Estimates, from a fitted model

Columns: ML-estimated static permittivity; ML-estimated coefficient of thermal expansion [10⁻⁶/K]; ML-estimated atomic volume Ω [Å³ per atom]; ML-estimated thermal conductivity κ [W/(m K)]
SrCa2Si2O7 10, 9.6, 13.64, 2.1
Na3Ga6BrO10 7.7, 12.0, 14.59, 3.2
TbSiNbO6 18, 6.2, 12.21, 2.7
Na3TbP2O8 9, 14.9, 12.53, 1.8
Y3AlO6 (yttrium aluminum oxide) 12, 9.4, 13.15, 4.8
BeNiTe2 (beryllium nickel telluride) 17, 13.7, 19.94, 9
Ba0.92Sr0.08TiO3 360, 9.2, 12.80, 3.7
Cd0.23Pb0.77F2 (cadmium lead fluoride) 24, 23.3, 15.96, 0.8
RbGdNb2O7 (rubidium gadolinium niobium oxide) 47, 10.4, 14.64, 1.3
Tl2PbF6 19, 24.2, 17.56, 0.73
Ca1.656Sr0.144Fe0.22SiO4 10, 9.6, 13.13, 2.5
Ag0.85Li0.15FeMoSO8 10, 8.9, 13.18, 1.8
AgTbSe4 (silver terbium selenide) 15, 13.5, 24.2, 0.9
Cs4IrO4 (cesium iridium oxide) 10, 25.2, 24.5, 0.9
NdTaSnO6 (neodymium tantalum tin oxide) 22, 5.3, 13.27, 4.0
AgLaMo2O8 (silver lanthanum molybdenum oxide) 12, 11.2, 14.28, 1.6